# Output of a DFT surrogate for real and hypothetical materials

a-Ge-Se-H (42 at.% Se and 12 at.% H, balance Ge, 1.983 g/cc) / ML-r²SCAN+rVV10 (remark: a learned potential made the glass) / energy of formation from the elements: -0.01 eV/atom